{"compound": "Cl6KRhTl2", "space_group": "P1", "method": "ML-r2SCAN+rVV10", "mh* [m₀]": 5}
{"compound": "Cd2Mg4S3Te3", "space_group": "C2/m", "method": "ML-r2SCAN+rVV10", "mh* [m₀]": 0.7}
{"compound": "Li14Mn3O14Rb2", "space_group": "Immm", "method": "ML-r2SCAN meta-GGA", "mh* [m₀]": 7}
{"compound": "TlLa3(BO3)4", "space_group": "R32", "method": "ML-r2SCAN meta-GGA", "mh* [m₀]": 3}
{"compound": "AgNbRb2S4", "space_group": "P-62c", "method": "ML-r2SCAN+rVV10", "mh* [m₀]": 2.0}
{"compound": "Co2Sb2VY", "space_group": "Pmn21", "method": "ML-r2SCAN meta-GGA", "mh* [m₀]": 1.9}
{"compound": "F7Li4Ti", "space_group": "Imm2", "method": "ML-r2SCAN+U", "mh* [m₀]": 30}
{"compound": "Ca7ZnAs4S2", "space_group": "C2/m", "method": "ML-r2SCAN+rVV10", "mh* [m₀]": 0.6}
{"compound": "AlAs7Ge2Re3Si", "space_group": "I-42d", "method": "ML-r2SCAN+rVV10", "mh* [m₀]": 1.1}
{"compound": "F2GaO8Te2Tl", "space_group": "P21/c", "method": "ML-r2SCAN+rVV10, averaged at 300 K", "direction-averaged hole mass [m₀]": 5}
{"compound": "CaF7NaZn2", "space_group": "Imma", "method": "ML-r2SCAN meta-GGA", "mh* [m₀]": 2.2}
{"compound": "Cd3Sr3Mo2N8", "space_group": "P212121", "method": "ML-r2SCAN meta-GGA", "mh* [m₀]": 3}